Machine-learning estimates for materials that may not exist (not simulated directly)

| crystal | theory | shortest nearest-neighbor distance across the interface [angstrom] |
|---|---|---|
| LiOH(001) on top of LaLuO3(100) | ML-r²SCAN+rVV10 | 1.6 |
| Fd-3m YPt2(100) on P63/mmc MoSe2(0001) | ML-r²SCAN+rVV10 | 2.5 |
| I41/amd Sn(110) on P6322 BaAl2O4(0001) | ML-r²SCAN+rVV10 | 2.2 |
| NaInSe2(10-14) on top of Au(110) | ML-r²SCAN+rVV10 | 2.6 |
| MoN(10-11) on top of BeP2(11-1) | ML-r²SCAN+rVV10 | 1.8 |
| IrGe(011) on top of Ge3N4(10-10) | ML-r²SCAN+rVV10 | 1.8 |
| Sr3SnO(110) on top of Y3Ge4(001), coincidence cell 2 | ML-r²SCAN+rVV10 | 2.8 |
| TaMoN(001) on top of ZrOS(110) | ML-r²SCAN+rVV10 | 2.2 |
| tetragonal YSi2(101) on top of SnO2(100) | ML-r²SCAN+rVV10 | 1.8 |
| Im-3m Nb(100) on P4/nmm WO3(001) | ML-r²SCAN+rVV10 | 2.1 |
| TiSi2(010) (Cmcm) on top of Cu2CdGeTe4(001) | ML-r²SCAN+rVV10 | 2.4 |
| Ga2Te5(101) on top of La2SiO5(010) | ML-r²SCAN+rVV10 | 1.9 |
| Fm-3m La(100) on Fm-3m Li2O(111) | ML-r²SCAN+rVV10 | 2.7 |
| Pnnm CuSe2(010) on P-3m1 MgBr2(0001) | ML-r²SCAN+rVV10 | 3.6 |
| YScO3(100) on top of SrTiO3(100) | ML-r²SCAN+rVV10 | 1.9 |
| LaMg3(111) on top of Ru(0001) | ML-r²SCAN+rVV10 | 2.6 |
| PdCu3(111) on top of SmSF(001) | ML-r²SCAN+rVV10 | 2.3 |
| Pd4S(001) on top of Rb2O(100) | ML-r²SCAN+rVV10 | 2.4 |
| I4/mmm La2BiO2(101) on Fm-3m Ba2MgWO6(100), fit 3 | ML-r²SCAN+rVV10 | 2.0 |
| YB12(110) on top of ScAuSn(110) | ML-r²SCAN+rVV10 | 2.2 |
| BaO(100) on top of GeSe(001) | ML-r²SCAN+rVV10 | 1.8 |
| Ta3B2(111) on top of WS2(0001) | ML-r²SCAN+rVV10 | 2.4 |
| TiSe(10-10) on top of Sr2NI(10-14), coincidence cell 2 | ML-r²SCAN+rVV10 | 3.0 |
| Sn(101) on top of PbSe(100) | ML-r²SCAN+rVV10 | 3.0 |
| RbLaO2(10-11) on top of Zn2SnO4(101) [spinel (111)] | ML-r²SCAN+rVV10 | 1.8 |
| Fm-3m BaO(100) on I41/amd Sn(100) | ML-r²SCAN+rVV10 | 2.2 |
| In(101) on top of Sb2S3(101) | ML-r²SCAN+rVV10 | 2.8 |
| Fm-3m Li2O(111) on P3m1 CuScS2(11-20) | ML-r²SCAN+rVV10 | 2.0 |
| I-4 Ni3P(110) on I-42d AgGaS2(101) | ML-r²SCAN+rVV10 | 2.2 |
| SnO2(100) on top of ferroelectric orthorhombic ZrO2(100) | ML-r²SCAN+rVV10 | 2.0 |
| Mo2C(010) on top of Ba3MgNb2O9(11-20) | ML-r²SCAN+rVV10 | 2.0 |
| Mg(10-10) on top of TiSi2(010) (Cmcm) | ML-r²SCAN+rVV10 | 2.6 |